Calculated results with some random noise added

1. α-quartz SiO2, Al on Si's site next to F on O's site: approximate HSE06 (remark: the host may rearrange around F_O(0)) binding energy for all-neutral constituents 5.91 eV
2. monoclinic HfO2 [P21/c], In_Hf substitutional defect adjacent to one Li atom in an interstitial position: approximate HSE06 binding energy evaluated at mid-gap 0.17 eV
3. wurtzite GaN, As in place of one N atom paired with an extra, interstitial Li atom: approximate HSE06 binding energy when E_F lies at the conduction band's bottom 0.02 eV
4. 4H-SiC, one Al atom in place of a host Si atom as a nearest neighbour of O at an interstitial site: approximate HSE06 charge-conserving binding energy for Al_Si(-1) + O_i(-2) → Al_Si–O_i(-3) -0.33 eV